Estimates only: a machine-learned model predicted what each named method would give, and no value below is a calculation or measurement. Some random noise has been added.

The entry for Ge (Fd-3m) containing vanadium at an interstitial site attached to a monovacancy with four Sn substituted in its first shell (remark: all defects neutral) records the surrogate HSE06 interstitial trapping energy as 2.02 eV.
The table lists the surrogate HSE06 sequential binding energy (energy with which the preformed neutral cluster holds one further neutral interstitial) for one Zr atom in an interstitial position trapped by a cluster of three Te substituted next to a vacancy in germanium as 1.8 eV.
Question: For a pair of adjacent defects in silicon comprising interstitial Ag and O occupying one Si site, what is the pair binding energy (energy of the isolated neutral defects minus that of the neutral pair) in surrogate HSE06? Answer: 2.1 eV.
Surrogate HSE06 incremental interstitial binding energy for an interstitial Zn atom added to a dopant-vacancy complex of composition Ga3V in silicon (remark: all defects neutral): about 3.1 eV.
This section concerns one Cu atom in place of a host Ge atom immediately neighbouring Y occupying one Ge site in Ge (Fd-3m), whose binding energy (energy released when two neutral defects form a neutral pair) in surrogate HSE06 is 2.2 eV.
In surrogate HSE06, the sequential binding energy (energy with which the preformed neutral cluster holds one further neutral interstitial) associated with one Ru atom in an interstitial position held at the vacancy-centred Bi4V cluster in silicon is 0.6 eV.
The surrogate HSE06 value of the interstitial trapping energy for one Mn atom in an interstitial position bound to a vacancy whose nearest neighbours include one B in Si (remark: all defects neutral) is 3.7 eV.
